Machine-learning estimates, not calculations

At the surrogate HSE06 hybrid DFT level, a nearest-neighbor Cuᵢ–N_O pair in low quartz (silica) (remark: shallow levels aren't counted) shows a (+/0) donor level above the valence band of 3.06 eV.
At the ML-HSE06 hybrid DFT level, a nearest-neighbor W_Ga–Ga_Zn pair in InGaZnO₄ (IGZO) (space group P2/m, No. 10) (modeled as an ordered alloy) (remark: shallow levels aren't counted) shows a (4+/3+) transition level above the valence band of 1.71 eV.
According to estimated HSE06 hybrid DFT, a nearest-neighbor Mg_Hf–B_Zr pair in HfZrO₄ (HZO) (space group Pc, No. 7) (modeled as an ordered alloy) (remark: shallow levels aren't counted) has a (3−/5−) transition level above the valence band of 5.58 eV.
According to estimated HSE06 hybrid DFT, Se on O's site next to interstitial F in HfO2 (space group Pca21) (remark: shallow levels aren't counted) has a (+/−) transition level above the valence band of 2.26 eV.
According to ML-estimated HSE06 hybrid DFT, a nearest-neighbor V_O–V_O pair in MgO (magnesium oxide) (space group Fm3̄m, No. 225) (remark: shallow levels aren't counted) has a (2+/+) double donor level above the valence band of 3.26 eV.
At the ML-predicted HSE06 hybrid DFT level, a nearest-neighbor O_Si–C_O pair in ZrSiO₄ (zirconium silicate) (space group I4₁/amd, No. 141) (remark: shallow levels aren't counted) shows a (3+/2+) triple donor level above the valence band of 2.74 eV.
According to ML-estimated HSE06 hybrid DFT, B on Si's site next to Mg on Si's site in HfSiO4 (space group I41/amd) (remark: shallow levels aren't counted) has a (+/0) donor level above the valence band of 0.62 eV.
According to ML-estimated HSE06 hybrid DFT, As on Si's site next to Fe on C's site in 4H-SiC (space group P63mc) (remark: shallow levels aren't counted) has a (+/0) donor level above the valence band of 1.47 eV.
At the surrogate HSE06 hybrid DFT level, a nearest-neighbor Cᵢ–Si_C pair in diamond (carbon) (remark: shallow levels aren't counted) shows a (+/0) donor level above the valence band of 1.18 eV.
At the estimated HSE06 hybrid DFT level, I on S's site next to Zr on W's site in 2H-WS2 (space group P63/mmc) (remark: shallow levels aren't counted) shows a (0/−) acceptor level above the valence band of 0.09 eV.
According to estimated HSE06 hybrid DFT, a nearest-neighbor Ge_Zr–As_O pair in monoclinic zirconia (space group P2₁/c, No. 14) (remark: shallow levels aren't counted) has a (5+/3+) transition level above the valence band of 1.72 eV.
At the ML-estimated HSE06 hybrid DFT level, interstitial vanadium next to interstitial carbon in diamond cubic silicon (space group Fd3̄m, No. 227) (remark: shallow levels aren't counted) shows a (+/0) donor level above the valence band of 0.77 eV.
At the surrogate HSE06 hybrid DFT level, Ga on B's site next to interstitial Co in BN (space group F-43m) (remark: shallow levels aren't counted) shows a (+/0) donor level above the valence band of 4.21 eV.
According to ML-HSE06 hybrid DFT, a nearest-neighbor Se_P–F_P pair in cubic indium phosphide (space group F4̄3m, No. 216) (remark: shallow levels aren't counted) has a (3+/+) transition level above the valence band of 0.53 eV.
At the ML-estimated HSE06 hybrid DFT level, a nearest-neighbor Na_Sr–Ba_Ti pair in tetragonal strontium titanate (remark: shallow levels aren't counted) shows a (0/−) acceptor level above the valence band of 0.55 eV.
According to surrogate HSE06 hybrid DFT, a nearest-neighbor Niᵢ–O_Ga pair in β-gallium oxide (remark: shallow levels aren't counted) has a (3+/2+) triple donor level above the valence band of 1.2 eV.
According to ML-HSE06 hybrid DFT, interstitial vanadium next to interstitial sodium in w-aluminum nitride (remark: shallow levels aren't counted) has a (3+/2+) triple donor level above the valence band of 2.14 eV.
At the ML-predicted HSE06 hybrid DFT level, a nearest-neighbor Mnᵢ–Mg_Al pair in corundum (alumina) (remark: shallow levels aren't counted) shows a (+/0) donor level above the valence band of 3.97 eV.
At the ML-predicted HSE06 hybrid DFT level, a nearest-neighbor V_O–P_Be pair in α-beryllium oxide (remark: shallow levels aren't counted) shows a (+/0) donor level above the valence band of 6.31 eV.
According to surrogate HSE06 hybrid DFT, a vacancy of N next to a vacancy of Si in β-Si3N4 (space group P63/m) (remark: shallow levels aren't counted) has a (0/−) acceptor level above the valence band of 1.26 eV.
At the ML-estimated HSE06 hybrid DFT level, a nearest-neighbor Cᵢ–Ta_Ce pair in ceria (CeO₂) (space group Fm3̄m, No. 225) (remark: shallow levels aren't counted) shows a (+/−) transition level above the valence band of 2.87 eV.
According to ML-predicted HSE06 hybrid DFT, Na on Ga's site next to S on As's site in zinc-blende GaAs (space group F-43m) (remark: shallow levels aren't counted) has a (0/−) acceptor level above the valence band of 0.07 eV.
According to estimated HSE06 hybrid DFT, a nearest-neighbor Nᵢ–C_Zn pair in sphalerite zinc selenide (remark: shallow levels aren't counted) has a (+/−) transition level above the valence band of 1.69 eV.
At the ML-HSE06 hybrid DFT level, a nearest-neighbor P_Sn–F_O pair in α-tin monoxide (space group P4/nmm, No. 129) (remark: shallow levels aren't counted) shows a (2+/0) transition level above the valence band of 0.27 eV.